# Neural-network predictions for materials that may not exist

compound  functional  remark  εs
amorphous 52.7Ta2O5-25.9Y2O3-21.4SrO (mol%)  ML-DFT (r2SCAN)  a learned potential made the glass  17.8
amorphous Sb21Ge33Te46  ML-DFT (r2SCAN)  a learned potential made the glass  38.7
amorphous 71.5SnO2-24.9ZnO-3.6Ga2O3 (mol%)  ML-DFT (r2SCAN)  a learned potential made the glass  14.5
amorphous 31.1La2O3-20.5Y2O3-30.3HfO2-18.2SiO2 (mol%)  ML-DFT (r2SCAN)  a learned potential made the glass  20.0
amorphous 92.3Nb2O5-7.7HfO2 (mol%)  ML-DFT (r2SCAN)  a learned potential made the glass  24.1
amorphous 73.6SiO2-22.8GeO2-3.6B2O3 (mol%)  ML-DFT (r2SCAN)  a learned potential made the glass  4.10
amorphous Te82Al18 oxide  ML-DFT (r2SCAN)  a learned potential made the glass  17.9
amorphous Hf62Mo21Si17 oxide  ML-DFT (r2SCAN)  a learned potential made the glass  14.2